Estimated by a model fitted to DFT

compound, theory, remark, ideal work of separation (W_sep) [J m-2]
Rh (111) on BiOCl (001) (matlockite type), ML-r2SCAN+rVV10, this method failed a lab check: a work of adhesion's change between two substrates, 0.58
Pd(111) on TiSi2(010) (C49 structure), ML-r2SCAN+rVV10, "this method has passed no lab check, and failed one on pairs that react", 4.58